triclinic Be₈Ge₃Pt₃S₁₀Se₃ in P1̄ by ML-DFT (r2SCAN) → hole mass 0.6 m_e
SrWON2 in Pc by ML-DFT (r2SCAN) → bulk modulus 146 GPa
KBiCuCl6 in C2 by ML-r2SCAN+rVV10 → mean electron effective mass 22 m_e
tetragonal Li₄MgN₂₀Ti₁₅ in P4/m by ML-DFT (r2SCAN) → bulk modulus 249 GPa